# Neural-network predictions for known or invented materials

Calculations on Ca2CoPtN in P4/mmm, no. 123 with ML-r2SCAN meta-GGA yield a max. plasma freq. of 1.83 eV. Calculations on Zn4Fe2Cu4Ni3Rh3 in Pm with ML-r2SCAN meta-GGA yield a max. plasma freq. of 4.30 eV. Calculations on Pd3Pt2Rh4 in C2/m, no. 12 with ML-r2SCAN meta-GGA yield a max. plasma freq. of 6.18 eV. With ML-r2SCAN meta-GGA, we obtain for Fe5Co4 in P-31m, no. 162 a max. plasma freq. of 6.54 eV. Calculations on CMgZn in P-3m1, no. 164 with ML-r2SCAN meta-GGA yield a max. plasma freq. of 5.40 eV. Calculations on In3Mn7Al2 in R-3m, no. 166 with ML-r2SCAN meta-GGA yield a max. plasma freq. of 2.39 eV. Calculations on MgLi2Fe8Ga in R3m with ML-r2SCAN meta-GGA yield a max. plasma freq. of 4.43 eV. Calculations on Cu3Ge4Al in I4/mmm, no. 139 with ML-r2SCAN meta-GGA yield a max. plasma freq. of 7.28 eV. With ML-r2SCAN meta-GGA, we obtain for Sc4GeSbTe2 in P2/m, no. 10 a max. plasma freq. of 3.48 eV. Calculations on Sc3Mg3Pd2Au in P-62m, no. 189 with ML-r2SCAN meta-GGA yield a max. plasma freq. of 4.43 eV. Calculations on LiPu4O12 in C2/m with ML-r2SCAN meta-GGA yield a max. plasma freq. of 1.79 eV. Calculations on MgFe3Ge9 in C2/m, no. 12 with ML-r2SCAN meta-GGA yield a max. plasma freq. of 2.13 eV. Calculations on La12SrNi7 in R-3, no. 148 with ML-r2SCAN meta-GGA yield a max. plasma freq. of 1.77 eV. With ML-r2SCAN meta-GGA, we obtain for Hf48Fe7Sn16Au in P-62m, no. 189 a max. plasma freq. of 3.53 eV. With ML-r2SCAN meta-GGA, we obtain for Ba2Pd3IrGa4 in P-4m2, no. 115 a max. plasma freq. of 4.47 eV. With ML-r2SCAN meta-GGA, we obtain for La3Ir2Au in P-3m1, no. 164 a max. plasma freq. of 4.10 eV. With ML-r2SCAN meta-GGA, we obtain for Mg4CrRu5 in P4/mmm, no. 123 a max. plasma freq. of 5.93 eV. With ML-r2SCAN meta-GGA, we obtain for Mg2Mo3PtGa4 in P-4m2, no. 115 a max. plasma freq. of 2.77 eV. With ML-r2SCAN meta-GGA, we obtain for La2Ru2Zn15 in R-3m, no. 166 a max. plasma freq. of 2.95 eV. Calculations on Ni47PdCu16 in I4/mmm, no. 139 with ML-r2SCAN meta-GGA yield a max. plasma freq. of 5.36 eV. With ML-r2SCAN meta-GGA, we obtain for Y2Co4RhB4 in Fmmm, no. 69 a max. plasma freq. of 3.17 eV. With ML-r2SCAN meta-GGA, we obtain for LaFeGa2 in Cmcm a max. plasma freq. of 3.20 eV. Calculations on Pd3CuRu6 in C2, no. 5 with ML-r2SCAN meta-GGA yield a max. plasma freq. of 4.70 eV. With ML-r2SCAN meta-GGA, we obtain for ScNi6La6 in Immm a max. plasma freq. of 3.16 eV.